Estimates, from a fitted model

For each compound: ML-estimated lattice constant c [Å]; ML-estimated thermal conductivity [W/(m K)]; ML-estimated bulk modulus [GPa]
hexagonal Ir3Pd [P63/mmc, hexagonal] 5.6, 105, 300
tetragonal CeRuP0.9V0.1O [P4/nmm, tetragonal] 9.6, 3.20, 130
trigonal Re3S7Cl6.97I0.03 [P31c, trigonal] 9.3, 2.44, 19
hexagonal Ba2H7KNi [P63/mmc, hexagonal] 7.8, 1.92, 27
Na2TiPO11 [P63] 9.9, 1.64, 38
SrNa(IO4)3 [P63/m] 11.0, 1.13, 39
TbNd2C2 [P4/mbm] 9.3, 8.4, 71
hexagonal Mo21Se23Tl5 [P63/m, hexagonal] 6.8, 1.44, 35
tetragonal Co3Zr5 [P4/mmm, tetragonal] 6.2, 9.0, 110
hexagonal Hf2Se [P63/mmc, hexagonal] 10.5, 10.7, 120
tetragonal CsMnN [P4/nmm, tetragonal] 8.5, 3.53, 29
tetragonal LuN4 [P4/mbm, tetragonal] 5.4, 8.6, 78
YbRbTe2 [R-3m] 23.9, 1.19, 32
hexagonal BDyTa2 [P6222, hexagonal] 8.0, 16.6, 150
tetragonal O4TaTl [I41/a, tetragonal] 10.2, 3.43, 170
MgSrTi3NiO9 [R-3] 13.2, 2.47, 160
hexagonal AlHf2N [P63/mmc, hexagonal] 13.8, 30.8, 180
Ir2O [P63/mmc] 5.5, 40.9, 290
BiMg [P63mc] 7.4, 10.0, 34
tetragonal BaMnO5Tm2 [P4/mbm, tetragonal] 6.4, 1.89, 130
Cs2PdBr0.56Cl3.44 [P4/mmm] 5.8, 0.80, 12
tetragonal Eu2Ge2In [P4/mbm, tetragonal] 4.49, 6.3, 49
PrRu4Ge6 [I-42m] 8.3, 4.66, 150
tetragonal F5MnTl3 [I4/mcm, tetragonal] 8.4, 0.82, 35